Estimated by a model fitted to DFT

At the ML-r²SCAN+rVV10 level, LiPb(01-12) [R-3m] grown on HfZrO4(101) [P-1] [baddeleyite (-101)] (remark: this method failed a lab check: work of separation) shows a work of separation of 1.28 J/m².
At the ML-r²SCAN+rVV10 level, KO(111) [Cmce] grown on BaAgSb(0001) [P63/mmc] shows a work of separation of 0.93 J/m².
According to ML-r²SCAN+rVV10, Hf5Si3(0001) [P63/mcm] grown on CaMg2Bi2(0001) [P-3m1] (remark: this method failed a lab check: work of separation) has a work of separation of 2.47 J/m².
According to ML-r²SCAN+rVV10, WN(0001) [P-6m2] grown on AlF3(10-11) [R-3c] (remark: this method failed a lab check: work of separation) has a work of separation of 1.39 J/m².
According to ML-r²SCAN+rVV10, Pnma Nb2C(100) on Im-3m Li(100) has a work of separation of 2.25 J/m².
At the ML-r²SCAN+rVV10 level, Ge(110) [Fd-3m] grown on BaSnO3(110) [Pm-3m] shows a work of separation of 1.64 J/m².
At the ML-r²SCAN+rVV10 level, Ta4AlC3(0001) [P63/mmc] grown on TiSe2(0001) [P-3m1] shows a work of separation of 2.11 J/m².
According to ML-r²SCAN+rVV10, Ag2ZnSiO4(010) [Pc] grown on Ge2Sb2Te5(0001) [P-3m1] has a work of separation of 0.49 J/m².
According to ML-r²SCAN+rVV10, P4/mmm CoPt(001) on C2/c SrGa4O7(110) (remark: this method failed a lab check: work of separation) has a work of separation of 1.81 J/m².
According to ML-r²SCAN+rVV10, YB4(110) [P4/mbm] grown on NbO(100) [Pm-3m] has a work of separation of 3.73 J/m².
At the ML-r²SCAN+rVV10 level, Pm-3m LaZn(110) on Fm-3m Ag(110) shows a work of separation of 2.13 J/m².
According to ML-r²SCAN+rVV10, In(101) [I4/mmm] grown on CaPtO3(110) [Cmcm] (remark: this method failed a lab check: work of separation) has a work of separation of 2.32 J/m².
According to ML-r²SCAN+rVV10, YZn(110) [Pm-3m] grown on Li2CN2(101) [I4/mmm] (remark: this method failed a lab check: work of separation) has a work of separation of 0.83 J/m².
At the ML-r²SCAN+rVV10 level, ScB2(11-20) [P6/mmm] grown on Tm2O2S(01-11) [P-3m1] (remark: this method failed a lab check: work of separation) shows a work of separation of 1.96 J/m².
According to ML-r²SCAN+rVV10, Fm-3m Pb(111) on R-3m NaScO2(0001) (remark: this method failed a lab check: work of separation) has a work of separation of 0.51 J/m².
According to ML-r²SCAN+rVV10, P63/mmc Cr2AlC(0001) on P63/mmc Zn(0001) has a work of separation of 3.45 J/m².
According to ML-r²SCAN+rVV10, V6Si5(010) [Ibam] grown on Al(111) [Fm-3m] has a work of separation of 3.1 J/m².
According to ML-r²SCAN+rVV10, Ni(001)/WB(110) (remark: this method has passed no lab check, and failed one on pairs that react) has a work of separation of 4.32 J/m².
According to ML-r²SCAN+rVV10, Al(100) [Fm-3m] grown on Ta3N5(001) [Cmcm] (remark: this method failed a lab check: work of separation) has a work of separation of 1.6 J/m².
At the ML-r²SCAN+rVV10 level, P63/mmc Ta4AlC3(0001) on Fm-3m ThO2(111) (remark: this method failed a lab check: work of separation) shows a work of separation of 1.61 J/m².
At the ML-r²SCAN+rVV10 level, Mo(100) [Im-3m] grown on LaBr3(11-20) [P63/m] (remark: this method failed a lab check: work of separation) shows a work of separation of 0.89 J/m².
According to ML-r²SCAN+rVV10, YIr2(110) [Fd-3m] grown on SrO(100) [Fm-3m] (remark: this method failed a lab check: work of separation) has a work of separation of 1.56 J/m².
At the ML-r²SCAN+rVV10 level, C(110) [Fd-3m] grown on RbO(001) [Immm] shows a work of separation of 0.51 J/m².
At the ML-r²SCAN+rVV10 level, NiAl(110)/IrSi(011) (remark: this method has passed no lab check, and failed one on pairs that react) shows a work of separation of 2.92 J/m².
According to ML-r²SCAN+rVV10, Ta2Se3(10-1) [P21/m] grown on AlF3(01-12) [R-3c] (remark: this method failed a lab check: work of separation) has a work of separation of 0.27 J/m².
At the ML-r²SCAN+rVV10 level, NbAs(103) [I41md] grown on Nb(100) [Im-3m] shows a work of separation of 3.55 J/m².
At the ML-r²SCAN+rVV10 level, Ag3Sn(001) [Pmmn] grown on Ta2O5(110) [C2/c] (remark: this method failed a lab check: work of separation) shows a work of separation of 0.67 J/m².
At the ML-r²SCAN+rVV10 level, NiSb2(010) [Pnnm] grown on HgF2(111) [Fm-3m] (remark: this method failed a lab check: work of separation) shows a work of separation of 1.37 J/m².
According to ML-r²SCAN+rVV10, SiGe(110) [F-43m] grown on PtO2(010) [Pnnm] has a work of separation of 3.33 J/m².
At the ML-r²SCAN+rVV10 level, Li(110) [Im-3m] grown on PbSe(100) [Fm-3m] (remark: this method failed a lab check: work of separation) shows a work of separation of 1.16 J/m².
At the ML-r²SCAN+rVV10 level, Cu3Au(100) [Pm-3m] grown on Cs2SnCl6(111) [Fm-3m] (remark: this method failed a lab check: work of separation) shows a work of separation of 1.06 J/m².
According to ML-r²SCAN+rVV10, Fd-3m NdPt2(110) on Pm-3m TbMg(110) has a work of separation of 2.91 J/m².